Crystal & Space group & Method & Remark & Result \\
\hline
Ca0.5Pb0.5HfO3/YInO3 on BaSnO3(001) & - & an ML model of a dielectric-dependent hybrid with spin–orbit coupling & this method failed a lab check & hole barrier from the first layer into the second 0.8 eV \\
Mo₃Ti₁₀Ce₃N₁₇(112̄0) & R3m & ML-r²SCAN & - & adsorption energy of H by r2SCAN -1.0 eV \\
Pt₃Sn(111)/magnesium carbonate (101̄4) & - & ML-r2SCAN+rVV10 with HSE06 band edges & - & electron barrier 3.3 eV \\
KLi6NbO6 & R-3m & ML-r²SCAN & - & mean electron mass 4 electron masses \\